These calculated values have been blurred a little, so none is exact

Q: What does approximate r2SCAN give for In interstitial with charge +3 in HfO2 (space group Pca21) (polar orthorhombic) (remark: r2SCAN's barrier changed by +0.53 eV from the smaller supercell to the larger, so it may not be converged in the cell's size)?
A: The diffusion barrier (along [0 0 1]) is 2.22 eV.

Task: estimate the approximate r2SCAN result for vacancy-mediated N_S (V_S partner), q = -1 in bulk 2H-WS2.
Answer: migration enthalpy (within the (0 0 1) plane) 3.52 eV

Task: estimate the approximate r2SCAN result for O on Si moving with a neighbouring V_Si with charge -1 in silicon (unpaired electrons: 1) (remark: The program warned of excitonic_instability at the lowest form or on the highest hop, so an electronic state may not be the lowest; In HSE06 the form with 3 unpaired electrons is 0.09 eV lower, and its own barrier is 2.28 eV).
Answer: hopping barrier for long-range diffusion (in all three dimensions) 1.54 eV

Task: estimate the approximate HSE06 result for Mn_int in the 0 charge state in HfSiO4 (space group I41/amd) (zircon-type, unpaired electrons: 3).
Answer: long-range migration barrier (along [0 0 1]) 0.28 eV

Task: estimate the approximate r2SCAN result for vacancy-assisted Mg on Ta sites (with V_Ta) in TaC (space group Fm-3m) (rock-salt) (remark: The lowest form has the vacancy as far from the guest as the definition allows, so they may repel, and be kept together only by the definition).
Answer: rate-limiting migration barrier (in all three dimensions) 5.04 eV

Task: estimate the approximate r2SCAN result for mobile interstitial F in hcp Co.
Answer: hopping barrier for long-range diffusion (in all three dimensions) 0.1 eV

Task: estimate the approximate HSE06 result for Ag interstitial in charge state +1 in rock-salt MgO.
Answer: hopping barrier for long-range diffusion (in all three dimensions) 0.31 eV

Q: What does approximate r2SCAN give for Sn_int in the +4 charge state in ZrO2 (monoclinic)?
A: The migration barrier (along [1 0 1]) is 2.12 eV.

Task: estimate the approximate HSE06 result for mobile interstitial Co [+2] in rutile GeO2 (unpaired electrons: 1) (remark: By the program's test, r2SCAN's top is a crossing of two electronic states, and not a smooth saddle; If the spin changes on the way, to 3 unpaired electrons, the barrier in r2SCAN could be as low as 0.66 eV; If the spin changes on the way, to 3 unpaired electrons, the barrier in HSE06 could be as low as 0.41 eV).
Answer: rate-limiting migration barrier (along [0 0 1]) 1.33 eV

Q: What does approximate r2SCAN give for Mg in interstitial configuration with charge +2 in zinc-blende InP?
A: The rate-limiting migration barrier (in all three dimensions) is 0.95 eV.

Task: estimate the approximate r2SCAN result for the -4 state of Be substituting Al and migrating via a Al vacancy in AlN (wurtzite) (remark: The guest and the vacancy have formal charges of one sign, so they may repel, and be kept together only by the definition).
Answer: migration barrier (within the (0 0 1) plane) 1.65 eV

Q: What does approximate r2SCAN give for the Y_B–V_B complex in charge state -3 in BAs (space group F-43m) (zinc-blende) (remark: In r2SCAN the search met a form with two or more host atoms on other elements' sites, 1.8 eV under the path's top)?
A: The hopping barrier for long-range diffusion (in all three dimensions) is 3.35 eV.